Formula & Space group & Method & Static dielectric constant \\
\hline
monoclinic Ra$_2$AsO$_4$ & C2, #5 & ML-r2SCAN & 14.2 \\